Calculated results with some random noise added

- HfSiO4, Pt interstitial, q = 0, zircon-type: approximate r2SCAN migration barrier (along [0 0 1]) 0.29 eV
- NiSi2, substitutional Zn on the Ni sublattice diffusing with a Ni vacancy, fluorite-type: approximate r2SCAN (remark: In r2SCAN the search met a form with two or more host atoms on other elements' sites, 3.2 eV under the path's top) migration barrier (in all three dimensions) 3.59 eV
- InP (F-43m), interstitially diffusing Ru with charge 0, zinc-blende, unpaired electrons: 2: approximate r2SCAN migration barrier (in all three dimensions) 0.8 eV
- θ-Al2O3, N on interstitial sites in the -1 charge state: approximate r2SCAN migration energy (along [0 1 0]) 0.92 eV
- WSe2 (P63/mmc), interstitial B diffusion, bulk 2H, charge -1: approximate r2SCAN migration barrier (within the (0 0 1) plane) 1.49 eV